compound  symmetry  case  theory  volumetric heat capacity at constant volume [MJ/(m³ K)]
SrCaZr2Sn2O10  C2/c, no. 15  at 300 K  ML-r2SCAN meta-GGA  2.44